Approximate values: calculated results with some random noise added.

If you need the upper limit of the migration energy for three-dimensional diffusion for diffusion of interstitial sodium in Al$_{2}$O$_{3}$ (R-3c, corundum, singly positive), approximate r2SCAN gives 4.21 eV.
With approximate r2SCAN, the activation barrier for migration along the (0 0 1) plane (upper bound) for diffusion of interstitial tin in TiO$_{2}$ (P4$_{2}$/mnm, rutile, net charge +4) is 0.98 eV.
When diffusion of interstitial palladium in ZnO (singly positive, unpaired electrons: 1) is treated with approximate r2SCAN, the upper limit of the migration energy for three-dimensional diffusion is about 0.60 eV.
With the approximate r2SCAN functional, the upper limit of the migration energy for three-dimensional diffusion for Sr migration by the vacancy mechanism in HfO2 (P21/c, monoclinic, on Hf's site, paired with a vacancy of Hf, charge -6) (remark: The guest and the vacancy have formal charges of one sign, so they may repel, and be kept together only by the definition) works out to about 4.46 eV.
Within the approximate r2SCAN approximation, the upper limit of the migration energy for three-dimensional diffusion for migration of the Sn$_{\mathrm{Al}}$–v$_{\mathrm{Al}}$ pair in AlN (doubly negative) takes the value 2.9 eV.
In approximate r2SCAN, the activation barrier for migration along the (2 0 -1) plane (upper bound) associated with Fe migration by the interstitial mechanism in Al2O3 (C2/m, θ-phase, charge +1, unpaired electrons: 3) is 2.3 eV.
For a system consisting of diffusion of interstitial hafnium in ZrO$_{2}$ (P2$_{1}$/c, monoclinic, net charge +4), the approximate r2SCAN upper limit of the migration energy for three-dimensional diffusion is about 2.5 eV.
Approximate r2SCAN predicts the upper limit of the migration energy for three-dimensional diffusion for migration of the S$_{\mathrm{O}}$–v$_{\mathrm{O}}$ pair in La$_{2}$O$_{3}$ (P-3m1, hexagonal, net charge 0) (remark: At the highest saddle the closed shell isn't the lowest electronic state; In r2SCAN a state with 2 unpaired electrons is lower at the lowest form or the saddle, and no path was calculated in it) to be 3.07 eV.
Turning to migration of the W$_{\mathrm{Hf}}$–v$_{\mathrm{Hf}}$ pair in HfO$_{2}$ (P2$_{1}$/c, monoclinic, doubly negative) (remark: The r2SCAN search in the smaller supercell gave a path whose top lies 0.2 eV above this path's highest saddle in that same cell), the approximate r2SCAN upper limit of the migration energy for three-dimensional diffusion amounts to 5.0 eV.
We consider diffusion of interstitial nickel in La$_{2}$O$_{3}$ (P-3m1, hexagonal, net charge 0), for which the approximate r2SCAN upper limit of the migration energy for three-dimensional diffusion is about 0.81 eV.
If you need the upper limit of the migration energy for three-dimensional diffusion for diffusion of interstitial germanium in AlN (net charge 0), approximate r2SCAN gives 1.4 eV.
Approximate r2SCAN upper limit of the migration energy for three-dimensional diffusion for diffusion of interstitial antimony in BeO (P6$_{3}$mc, wurtzite, singly negative): 1.39 eV.
Our approximate r2SCAN estimate of the upper limit of the migration energy for three-dimensional diffusion for Hf migration by the interstitial mechanism in YOF (R-3m, rhombohedral, charge +2, unpaired electrons: 2) (remark: If the spin changes on the way, to 0 unpaired electrons, the barrier in r2SCAN could be as low as 3.91 eV) is 4.6 eV.
